crystal; symmetry; method; work function [eV]
Fe20Si3B6(100) slab; Fm-3m, No. 225; ML-DFT (r2SCAN); 4.46